A fitted model's guesses for materials that may not exist:

hexagonal Sc24CrAl7 (space group #187) by ML-r²SCAN → estimated band gap 0.00 eV
monoclinic Na3Nd3Cd4O10 (space group #12) by ML-r²SCAN+U (remark: 4f levels left out) → estimated band gap 1.94 eV